ML estimates for materials that may not exist

ML-r²SCAN+rVV10 with HSE06 band edges run on tetragonal ZnF2(101) on top of chalcopyrite CuBS2(101) finished: valence band step from CuBS2 to ZnF2 = -3.87 eV
ML-HSE06 + SOC run on Al0.25Ga0.75As0.4375Sb0.5625/Al0.0625Ga0.9375As0.3125Sb0.6875 heterojunction, coherently strained to (001)-oriented GaSb (remark: this method failed a lab check) finished: valence band step from Al0.0625Ga0.9375As0.3125Sb0.6875 to Al0.25Ga0.75As0.4375Sb0.5625 = -0.12 eV
ML-r²SCAN+rVV10 with HSE06 band edges run on ScInGa2S6 (P31), interstitial Ga (remark: further charges may be stable) finished: donor level (+/0) above Ev = 2.61 eV
ML-DFT-r2SCAN run on film of Au3Ti on amorphous SiO2 (remark: a learned potential made the glass; this method failed a lab check) finished: EWF = 4.33 eV